Rough figures, taken from calculations and perturbed at random

BN (F-43m), interstitial Al diffusion, zinc-blende, charge +3 by approximate r2SCAN -> activation energy for migration (in all three dimensions) 3.07 eV